Estimates for ideal, clean interfaces

With ML-predicted r2SCAN+rVV10, we obtain for C2/m NbSb2(001) on Pnma Cs2S(001) (remark: this method failed a lab check: work of separation) an ideal work of separation of 0.67 J m-2.
Calculations on the copper(100)/hexagonal cadmium selenide (101̄0) interface with ML-predicted r2SCAN+rVV10 (remark: this method failed a lab check: work of separation) yield an ideal work of separation of 1.23 J m-2.
With ML-predicted r2SCAN+rVV10, we obtain for the LaGa₂(0001)/aluminum antimonide (111)B interface (remark: this method failed a lab check: work of separation) an ideal work of separation of 2.18 J m-2.
Calculations on C2/m Pt3Si(10-1) on Pm-3m LaPb3(110) with ML-predicted r2SCAN+rVV10 yield an ideal work of separation of 2.57 J m-2.
With ML-predicted r2SCAN+rVV10, we obtain for the BaMoO₃(100)/manganese aluminum (001) interface an ideal work of separation of 3.68 J m-2.
With ML-predicted r2SCAN+rVV10, we obtain for Al3Sc(111) on HfO2(210) (polar orthorhombic hafnia structure) (remark: this method failed a lab check: a work of adhesion's change between two substrates) an ideal work of separation of 1.43 J m-2.
Calculations on the dicobalt boride (110)/titanium diantimonide (101) interface with ML-predicted r2SCAN+rVV10 yield an ideal work of separation of 3.52 J m-2.
With ML-predicted r2SCAN+rVV10, we obtain for the V₈N(110)/tantalum disulfide (0001) interface an ideal work of separation of 2.94 J m-2.